Q: What does ML-r²SCAN give for monoclinic TaBiO (space group P21/c, monoclinic)?
A: The predicted band gap is 0.00 eV.